Estimates, from a fitted model

For each compound: ML-estimated lattice parameter [nm]; ML-estimated volume per atom V₀ [Å³]; ML-estimated formation energy [eV per atom]; ML-estimated Young's modulus [GPa]; ML-estimated Debye temperature θ_D [kelvin]
cubic Sc0.6Ti0.4Al3 (space group Pm-3m), 0.4108 16.81 -0.45 175 614
tetragonal BaSrW2O8 (space group I41/a), 0.5550 15.52 -2.79 79 289
cubic BaGa12Os4 (space group Im-3), 0.803 17.74 -0.30 149 285
rhombohedral AlCo3F2 (space group R-3m), 0.3988 11.23 -1.41 168 447
tetragonal AsNiPt (space group P4/nmm), 0.4067 13.83 -0.34 107 234
rhombohedral BeP2Rb4 (space group R-3m), 0.5782 36.0 -0.49 18.7 166
tetragonal K3EuF6 (space group I4/mmm), 0.814 19.01 -3.44 45.1 276
rhombohedral Al0.05Lu0.95BO3 (space group R-3c), 0.638 11.19 -3.37 184 475
cubic Mn3Pd20Si3.6P2.4 (space group Fm-3m), 0.750 14.41 -0.55 145 267
Cd8Pd5 (space group I-43m), 0.866 18.37 -0.39 95 227
elpasolite K2NaCoF6, 0.860 13.99 -2.77 62 379
hexagonal NiZrN2 (space group P63/mmc), 0.3238 10.47 -1.05 296 546
cubic MnGa0.8Co2.2 (space group F-43m), 0.650 12.05 -0.25 209 401
hexagonal Y5Ge0.85Bi2.15 (space group P63/mcm), 0.920 27.7 -0.90 97 232
Li2ZnP2O7 (space group P42/mnm), 0.840 11.19 -2.54 84 496
tetragonal Ti0.34Zr0.66SeO4 (space group I41/amd), 0.887 13.53 -2.20 93 365